Estimates, from a fitted model

Columns: ML-estimated Debye temperature θ_D [kelvin]; ML-estimated polycrystalline bulk modulus [GPa]; ML-estimated volume per atom [Å³]; ML-estimated Young's modulus [GPa]; ML-estimated room-temperature thermal conductivity [W/(m K)]
PrTlGe4: 210 64 22.2 67 11.8
AgGe2InSe4S2: 193 32.1 24.7 40 0.62
LaB13: 1050 216 8.38 460 82
AlMnH4NF6: 477 54 9.66 71 1.80
Co0.36Mn0.64Cr2O4: 562 205 10.57 190 6.7
YCo3BrO4: 330 82 13.94 90 3.18
Sr0.92Ni4Sb10.76Sn1.24: 256 79 23.1 110 8.7
GeB2Mo5: 484 272 12.71 360 22.0
Fmm2 Ca2NaAlS4: 363 49.5 22.0 68 2.89
Ca3Ru2(SeO4)3: 345 59 13.94 80 2.43
TlCuTaSe3: 166 37.0 23.3 48 0.72
Ti2SeC (P63/mmc, no. 194): 619 172 13.44 260 21.6
TaTe1.22S0.78: 167 48.7 23.7 61 4.61
Ru0.2Fe0.8Sb2: 347 94 20.5 180 4.05
SrGa0.34Al0.66Ge: 280 50 25.0 90 11.1
Cd1.8Au0.2: 162 60 20.7 49 62
DyGe0.74Bi1.66Sb0.1 (P4/nmm, no. 129): 170 63 27.0 68 8.6
Sr5Fe2N4: 296 65 20.8 77 2.30
Sr2Mn3P2O2: 309 70 16.73 120 2.89
YIn4Au2: 214 85 21.9 90 28.6
LaSr0.63Ba0.37NiO4: 376 126 13.48 160 3.10
La2ZnTe4: 189 43.8 31.8 56 1.01
Zr3Si: 312 115 20.3 170 6.6
LaNi2P1.8Ge0.2: 414 120 15.60 180 12.5
CdLaOP: 321 86 19.93 110 3.43
Ti0.76Ta0.24: 209 114 17.55 72 13.0
PrGaO: 309 95 18.62 100 9.3
Cr0.68Ru0.32: 466 236 12.72 250 14.9
La3Co2B2N3: 366 144 14.17 180 12.4
S10W: 182 12.6 24.4 22 2.36
V0.6Ta0.4: 283 186 15.57 130 15.6
Mo0.83Re0.17: 426 283 15.39 340 49.0